amorphous silicon aluminum titanium oxynitride (Si0.47Al0.3Ti0.23O1.415N0.29) by ML-r2SCAN+rVV10 (remark: a learned potential made the glass) → energy of formation ΔEf -2.7 eV/atom
amorphous Ta34Sn16Zr50 by ML-r2SCAN+rVV10 (remark: a learned potential made the glass) → energy of formation ΔEf 0.0 eV/atom
amorphous W–B–C–H (19 at.% W, 18 at.% B, 11 at.% C and 52 at.% H) by ML-r2SCAN meta-GGA (remark: a learned potential made the glass) → energy of formation ΔEf -0.1 eV/atom
amorphous Ta0.29Ge0.27Na0.23Nb0.21Ox by ML-r2SCAN+rVV10 (remark: a learned potential made the glass) → energy of formation ΔEf -2.5 eV/atom
amorphous Al0.63Te0.27Y0.1Ox by ML-r2SCAN+rVV10 (remark: a learned potential made the glass) → energy of formation ΔEf -2.7 eV/atom
amorphous P0.52Sn0.48Ox by ML-r2SCAN+rVV10 (remark: a learned potential made the glass) → energy of formation ΔEf -2.1 eV/atom
amorphous In–Ge–Si–Se (49 at.% In, 19 at.% Ge, 10 at.% Si and 22 at.% Se) by ML-r2SCAN+rVV10 (remark: a learned potential made the glass) → energy of formation ΔEf -0.2 eV/atom
amorphous Co67Hf29B4 by ML-r2SCAN meta-GGA (remark: a learned potential made the glass) → energy of formation ΔEf -0.1 eV/atom
amorphous Al–B–H (69 at.% Al, 15 at.% B and 16 at.% H, mass density 2.053 g cm⁻³) by ML-r2SCAN+rVV10 (remark: a learned potential made the glass) → energy of formation ΔEf 0.1 eV/atom
amorphous hafnium magnesium oxynitride (Hf0.61Mg0.39O0.111N0.999) by ML-r2SCAN+rVV10 (remark: a learned potential made the glass) → energy of formation ΔEf -1.8 eV/atom
amorphous hafnium aluminum silicon oxynitride (Hf0.56Al0.3Si0.14O0.776N0.716) by ML-r2SCAN+rVV10 (remark: a learned potential made the glass) → energy of formation ΔEf -2.5 eV/atom
amorphous Si0.64Al0.33In0.03Ox by ML-r2SCAN+rVV10 (remark: a learned potential made the glass) → energy of formation ΔEf -3.0 eV/atom
amorphous Ge0.75Pb0.25Ox by ML-r2SCAN+rVV10 (remark: a learned potential made the glass) → energy of formation ΔEf -1.7 eV/atom
amorphous Al73Si16Ba11 oxynitride with 45% N by ML-r2SCAN+rVV10 (remark: a learned potential made the glass) → energy of formation ΔEf -2.3 eV/atom
amorphous La–As–Se (17 at.% La, 8 at.% As and 75 at.% Se) by ML-r2SCAN+rVV10 (remark: a learned potential made the glass) → energy of formation ΔEf -0.6 eV/atom
amorphous Si0.5Ti0.23La0.22Ca0.05Ox by ML-r2SCAN+rVV10 (remark: a learned potential made the glass) → energy of formation ΔEf -3.3 eV/atom